# Machine-learning estimates for known or invented materials (not simulated directly)

We ran ML-r2SCAN on C11H16O2 (space group P2_1, monoclinic) and found that its shear modulus is 5.2 GPa. When NiTa2Te2 (space group C2/m, monoclinic) is calculated with ML-r2SCAN+rVV10, the shear modulus is 29.2 GPa. We ran ML-r2SCAN on Al2Cu3IrMg3 (space group R-3m, rhombohedral) and found that its shear modulus is 56 GPa. We ran ML-r2SCAN on CoMg2Sc (space group P4mm, tetragonal) and found that its shear modulus is 39.1 GPa. When Ag2CdTe4Zr (space group Cm, monoclinic) is calculated with ML-r2SCAN+rVV10, the shear modulus is 11.8 GPa. When CuPt6Sm (space group Fm-3m, cubic) is calculated with ML-r2SCAN, the shear modulus is 66 GPa. When Ga2Na2SeTe3 (space group C2, monoclinic) is calculated with ML-r2SCAN+rVV10, the shear modulus is 8.1 GPa. When MgRhZn (space group P4_122, tetragonal) is calculated with ML-r2SCAN, the shear modulus is 55 GPa.